## BaS(100) (Fm-3m)/TiO2(110) (P4_2/mnm) junction
ML-r2SCAN+rVV10 with HSE06 band edges results
barrier height for holes going from the film to the substrate: 2.20 eV

## P-3m1 MgI2(0001) on Pm-3m SrTiO3(110), fit 2
ML-r2SCAN+rVV10 with HSE06 band edges results
barrier height for holes going from the film to the substrate: 0.37 eV